Surrogate-model predictions

At the ML-r2SCAN level, Bi(Si) diffusing via V(Si) in the 0 charge state in 4H-SiC shows a migration enthalpy of 5.28 eV.